CoFe$_{11}$S$_{2}$O$_{24}$ [P3$_{1}$21, No. 152]
functional: ML-r2SCAN+U+rVV10 and PBEsol+U
ε$_{∞}$: 5.58

Ra3Ti2O7 [I4/mmm]
functional: ML-r2SCANh
ε$_{∞}$: 4.88